Estimated by a model fitted to DFT

According to ML-predicted r²SCAN+rVV10, a TaS<sub>2</sub>(0001)/Co<sub>2</sub>AlSi<sub>2</sub>(0001) stack has a work of separation of 0.99 J m⁻².
At the ML-predicted r²SCAN+rVV10 level, a MgSc<sub>2</sub>S<sub>4</sub>(100)/SiS<sub>2</sub>(110) stack shows a work of separation of 0.15 J m⁻².
At the ML-predicted r²SCAN+rVV10 level, a ThIr<sub>5</sub>(10-10)/SrGeTeO<sub>6</sub>(11-20) stack (remark: this method failed a lab check: work of separation) shows a work of separation of 3.56 J m⁻².
According to ML-predicted r²SCAN+rVV10, a ScS(100)/TbZn(110) stack has a work of separation of 1.45 J m⁻².
At the ML-predicted r²SCAN+rVV10 level, a LaMg(110)/Ta<sub>4</sub>AlC<sub>3</sub>(0001) stack shows a work of separation of 2.88 J m⁻².
According to ML-predicted r²SCAN+rVV10, a Cu<sub>6</sub>Sn<sub>5</sub>(100)/Sb<sub>2</sub>Se<sub>3</sub>(100) stack (remark: this method failed a lab check: work of separation) has a work of separation of 0.55 J m⁻².
According to ML-predicted r²SCAN+rVV10, P-6m2 LiPd(10-10) on P63/mmc Nd(0001) has a work of separation of 2.91 J m⁻².
At the ML-predicted r²SCAN+rVV10 level, a BeO(0001)B/GaF<sub>3</sub>(01-12) stack shows a work of separation of 0.69 J m⁻².
According to ML-predicted r²SCAN+rVV10, a NaCl(100)/KH(100) stack has a work of separation of 0.39 J m⁻².
According to ML-predicted r²SCAN+rVV10, a MnAl(201)/Y<sub>2</sub>MoO<sub>6</sub>(010) stack (remark: this method failed a lab check: work of separation) has a work of separation of 1.77 J m⁻².
At the ML-predicted r²SCAN+rVV10 level, a Pt<sub>2</sub>Si(100)/NaF(100) stack (remark: this method failed a lab check: work of separation) shows a work of separation of 0.41 J m⁻².
According to ML-predicted r²SCAN+rVV10, a TbAs(100)/hexagonal NbN(10-12) stack has a work of separation of 2.65 J m⁻².
According to ML-predicted r²SCAN+rVV10, P42/mnm IrO2(100) on Pm-3m NbRh3(110) has a work of separation of 3.97 J m⁻².
According to ML-predicted r²SCAN+rVV10, a Dy(0001)/NdCd(111) stack has a work of separation of 2.15 J m⁻².
At the ML-predicted r²SCAN+rVV10 level, a PtGe(011)/YSi(010) stack shows a work of separation of 2.13 J m⁻².
At the ML-predicted r²SCAN+rVV10 level, Nb(110) deposited on orthorhombic perovskite-structured CaTiO<sub>3</sub>(001) (remark: this method failed a lab check: a work of adhesion's change between two substrates) shows a work of separation of 2.06 J m⁻².
At the ML-predicted r²SCAN+rVV10 level, a ThRh<sub>3</sub>(111)/Zr(10-11) stack shows a work of separation of 4.17 J m⁻².
According to ML-predicted r²SCAN+rVV10, a NdMg<sub>2</sub>(111)/TiS<sub>2</sub>(0001) stack (remark: this method failed a lab check: work of separation) has a work of separation of 2.45 J m⁻².
At the ML-predicted r²SCAN+rVV10 level, a CoGe<sub>2</sub>(110)/MgO(100) stack (remark: this method failed a lab check: work of separation) shows a work of separation of 0.81 J m⁻².
At the ML-predicted r²SCAN+rVV10 level, I41/amd MoB(001) on C2/c LuNbO4(22-1) (remark: this method failed a lab check: work of separation) shows a work of separation of 1.21 J m⁻².
According to ML-predicted r²SCAN+rVV10, Fd-3m Ge(100) on Pnma YCuS2(100) has a work of separation of 0.86 J m⁻².
According to ML-predicted r²SCAN+rVV10, a Mo<sub>2</sub>B(211)/cubic CdS(100) stack (remark: this method failed a lab check: work of separation) has a work of separation of 2.46 J m⁻².
At the ML-predicted r²SCAN+rVV10 level, a RuO<sub>2</sub>(101)/NbGa<sub>3</sub>(001) stack shows a work of separation of 2.53 J m⁻².
According to ML-predicted r²SCAN+rVV10, a CuAu(001)/NbRuSb(100) stack (remark: this method failed a lab check: work of separation) has a work of separation of 2.93 J m⁻².
At the ML-predicted r²SCAN+rVV10 level, P42/mnm IrO2(110) on I4/mmm Bi2O2Se(101) (remark: this method failed a lab check: work of separation) shows a work of separation of 1.35 J m⁻².
According to ML-predicted r²SCAN+rVV10, a VTc(110)/MoSe<sub>2</sub>(0001) stack (remark: this method failed a lab check: work of separation) has a work of separation of 1.46 J m⁻².
According to ML-predicted r²SCAN+rVV10, a Ba<sub>4</sub>Sb<sub>2</sub>O(101)/RbSmS<sub>2</sub>(10-14) stack has a work of separation of 0.62 J m⁻².
According to ML-predicted r²SCAN+rVV10, a HoTl(110)/Y<sub>2</sub>Si<sub>2</sub>O<sub>7</sub>(110) stack (remark: this method failed a lab check: work of separation) has a work of separation of 1.33 J m⁻².
At the ML-predicted r²SCAN+rVV10 level, Na(110) deposited on Fe2P-structured Pd<sub>2</sub>Si(10−11) (remark: this method has passed no lab check, and failed one on pairs that react) shows a work of separation of 1.54 J m⁻².
According to ML-predicted r²SCAN+rVV10, a Zr(0001)/ZrRh<sub>3</sub>(100) stack has a work of separation of 5.73 J m⁻².
At the ML-predicted r²SCAN+rVV10 level, Rh(111) deposited on anti-anatase-structured Mo<sub>2</sub>N(001) (remark: this method has passed no lab check, and failed one on pairs that react) shows a work of separation of 4.15 J m⁻².
At the ML-predicted r²SCAN+rVV10 level, a K(110)/YB<sub>12</sub>(111) stack shows a work of separation of 1.46 J m⁻².